Estimates from a network trained on simulations for real and hypothetical materials

ML-r2SCAN gives cesium barium rhodium hydride (CsBa2Rh2H11) [I4/mmm, No. 139] an effective mass of holes of 3.2 m_0.